Calculated results with some random noise added

approximate hybrid DFT (HSE06) run on 4H-SiC [P63mc], Cl on C's site next to P on Si's site (remark: Cl_C–P_Si(+4) may not be converged) finished: transition level (4+/3+) below Ec = 3.15 eV
approximate hybrid DFT (HSE06) run on monoclinic hafnium oxide [P21/c], nitrogen-yttrium pair (N_{O}–Y_{Hf}) (remark: the host may rearrange around N_O–Y_Hf(+2)) finished: triple donor level (3+/2+) below Ec = 3.9 eV
approximate hybrid DFT (HSE06) run on baddeleyite (zirconia), chlorine-lanthanum pair (Cl_{O}–La_{Zr}) finished: transition level (4+/2+) below Ec = 4.7 eV